Machine-learned estimates follow: all values approximate what the named method would give, and none is a calculation or measurement. Some random noise has been added.

Property: binding energy of the complex (neutral pair from neutral constituents, positive if bound); system: As on Si's site next to vanadium on Si's site in diamond cubic Si (Fd-3m); ML-predicted HSE06 value: 0.9 eV.
Note on a nitrogen interstitial paired with a hafnium substitutional on silicon in zinc-blende Si$_{0.5}$Ge$_{0.5}$ (chemically ordered alloy): binding energy (positive if they attract) (between neutral defects) with ML-predicted HSE06 is about 1.9 eV.
Within ML-predicted HSE06, the Eb (isolated defects minus complex) for neutral pair from neutral constituents for the Cu–Mn complex (Cu_Ge–Mn_i) in α-germanium comes to about 1.9 eV.
Density functional theory with ML-predicted HSE06 puts the pair binding energy for neutral defects (isolated defects minus complex) for a pair made of B in an interstitial position and a substitutional Se atom in diamond-cubic Ge (Fd-3m, cubic) at 2.43 eV.
Note on the O interstitial bound to a cluster of four Se substituted next to a vacancy in diamond cubic silicon (Fd-3m): sequential binding energy (energy with which the preformed neutral cluster holds one further neutral interstitial) with ML-predicted HSE06 is 1.1 eV.
Method: ML-predicted HSE06; property: incremental binding energy (separate cluster and interstitial minus the combined complex, all neutral); structure: silicon-I containing Cu at an interstitial site attached to a complex of one vacancy and three Sb on adjoining lattice sites; value: 2.61 eV.
Turning to the Cr-Ag pair (CrSi–AgGe) in zinc-blende Si0.5Ge0.5 (alloy in an ordered configuration), the ML-predicted HSE06 association energy for neutral pair from neutral constituents (energy released on pairing) amounts to about 0.43 eV.
Our ML-predicted HSE06 estimate of the binding energy (positive if they attract) (between neutral defects) for a defect pair of a substitutional Ag impurity at the Ge site and a substitutional Pd impurity at the Si site in zinc-blende Si0.5Ge0.5 (F-43m, #216, ordered alloy phase) is 0.65 eV.
With the ML-predicted HSE06 functional, the pairing energy (positive if bound) for neutral pair from neutral constituents for the complex formed by a substitutional Br impurity and Mn at an interstitial site (Br_Si–Mn_i) in silicon (Si) works out to 1.7 eV.
[ML-predicted HSE06] The pairing energy (energy released on pairing) for neutral defects for Li incorporated on the Ge sublattice paired with interstitial Ru in zinc blende SiGe (ordered alloy structure) is 2.4 eV.
The pair binding energy (positive if bound) for neutral defects that ML-predicted HSE06 assigns to a Ga–Pt defect pair (Ga_{Ge}–Pt_{i}) in zinc-blende Si0.5Ge0.5 (alloy in an ordered configuration) is 1.18 eV.
